Machine-learning estimates for materials that may not exist.

Formula, Space group, Functional, Single-crystal elastic constant C12 [GPa]
La2Rh4CoB4, Fmmm, ML-DFT-r2SCAN, 107
TiCo₂Ag₂Te₄S₂, "P3m1, #156", ML-DFT-r2SCAN, 46